crystal	symmetry	system	method	remark	result
SrIn₂P₂(0001)/CaPtO₃(011)	-	-	ML-r2SCAN+rVV10	this method failed a lab check	interfacial work of separation 2.4 J m-2
ZnAlAsS	R3m	C on As's site, in the growth that favours it most	ML-r2SCAN with HSE06 band edges	further charges may be stable	defect formation energy at mid-gap 1.1 eV
glassy 78.6Nb₂O₅–21.4GeO₂ (mol%)	-	-	ML-r2SCAN+rVV10	a learned potential made the glass	volumetric mass density 4.1 g/cm³
triclinic C₁₆H₁₂W₄O₂₂Rb₂U	P-1	-	ML-r2SCAN+U	-	enthalpy of formation -1.2 eV per atom